Approximate values from a learned model (not calculations)

When Zr₂Te₃ (No. 11) is calculated with ML-r2SCAN meta-GGA, the imaginary part of the interband dielectric function at 2 eV is 8.4.
When MgInCu₂Pd₂₂ (No. 12) is calculated with ML-r2SCAN meta-GGA, the imaginary part of the interband dielectric function at 2 eV is 17.8.
When TaNb₂B₄ (No. 71) is calculated with ML-r2SCAN meta-GGA, the imaginary part of the interband dielectric function at 2 eV is 18.5.
We ran ML-r2SCAN meta-GGA on Ba₅Ga₅Ge (No. 187) and found that its imaginary part of the interband dielectric function at 2 eV is 19.7.
We ran ML-r2SCAN meta-GGA on La5PdIn2 (Pbam) and found that its imaginary part of the interband dielectric function at 2 eV is 17.3.
We ran ML-r2SCAN meta-GGA on Cu₃Au₂Ga₈ (No. 10) and found that its imaginary part of the interband dielectric function at 2 eV is 26.9.
We ran ML-r2SCAN meta-GGA on Sr3Mn4Ag2 (C2/m) and found that its imaginary part of the interband dielectric function at 2 eV is 12.2.
We ran ML-r2SCAN meta-GGA on CaCo₃Ni₈ (No. 160) and found that its imaginary part of the interband dielectric function at 2 eV is 22.2.